Learned estimates of DFT results for possibly hypothetical materials.

According to ML-r2SCAN, a (001) slab of Ta<sub>5</sub>Zn<sub>2</sub> (space group No. 139) has a surface energy of 1.60 J/m^2.
According to ML-r2SCAN, a (310) slab of Ta<sub>5</sub>Ni<sub>4</sub>As<sub>4</sub> (space group No. 87) has a surface energy of 1.75 J/m^2.
According to ML-PBEsol, a (11-20) slab of La<sub>2</sub>Pd<sub>6</sub>As<sub>3</sub> (space group No. 189) has a surface energy of 1.19 J/m^2.
At the ML-r2SCAN level, a (001) slab of MnIr<sub>8</sub> (space group No. 139) shows a surface energy of 2.90 J/m^2.